{"compound": "V5TaGe2", "space_group": "P-4m2", "method": "ML-r²SCAN", "plasma energy [eV]": 2.73}
{"compound": "(111)-oriented PdCoAlSb surface", "space_group": "F-43m", "method": "ML-r²SCAN", "γ_surf [J m-2]": 0.70}
{"compound": "Ba6WO6F6", "space_group": "R-3", "system": "(10-10) surface", "method": "ML-r²SCAN+rVV10", "γ_surf [J m-2]": 0.67}
{"compound": "LaGa2/InGaP2(001)", "method": "ML-r²SCAN with HSE06 band edges", "remark": "this method failed a lab check", "Schottky barrier Φ_n [eV]": 0.60}
{"compound": "InKO2", "space_group": "R-3m", "method": "ML-HSE06+D3", "predicted VBM–CBM gap [eV]": 3.86}
{"compound": "amorphous Si0.49Al0.31Sr0.2O0.928N0.478", "method": "ML-r²SCAN", "remark": "a learned potential made the glass", "predicted bandgap with tail states [eV]": 3.32}
{"compound": "MgCl2·H2O", "space_group": "Pnma", "method": "ML-r²SCAN+rVV10", "modulus of rigidity [GPa]": 13.1}
{"compound": "C2/c Y2MoO6(100) on R-3m UO2F2(0001)", "method": "ML-r²SCAN+rVV10 with HSE06 band edges", "VBM of the film relative to the substrate [eV]": 2.00}
{"compound": "CePuTe2Se2", "space_group": "P-3m1", "method": "ML-HSE06", "predicted VBM–CBM gap [eV]": 0.05}
{"compound": "Nb3FeCu2O8", "space_group": "R-3m", "method": "ML-r²SCAN+U", "plasma energy [eV]": 1.15}
{"compound": "(601)-oriented Fe8Co3ZnO16 surface", "space_group": "Cm", "method": "ML-r²SCAN+U+rVV10", "γ_surf [J m-2]": 1.60}
{"compound": "Sc7Sb2AsP", "space_group": "P-4m2", "method": "ML-r²SCAN", "ρ(300 K) [μΩ-cm]": 86}
{"compound": "amorphous 68.7HfO2–22.7Al2O3–8.6TiO2 (mol%)", "method": "ML-r²SCAN with HSE06's shift", "remark": "a learned potential made the glass; this method failed a lab check", "predicted Tauc optical gap [eV]": 4.41}
{"compound": "AlScTeO6", "space_group": "P-31c", "system": "substitutional magnesium impurity at the aluminum site (MgAl)", "method": "ML-HSE06", "remark": "further charges may be stable", "trap level E_t − E_v (0/−1) [eV]": 0.72}
{"compound": "BaSiF6(11-20) on LiF(100)", "method": "ML-r²SCAN+rVV10", "remark": "this method failed a lab check", "work of separation [J m-2]": 0.34}
{"compound": "(102)-oriented UO3 surface", "space_group": "P4/ncc", "system": "from the bulk band edges", "method": "ML-r²SCAN", "ionization energy [eV]": 7.42}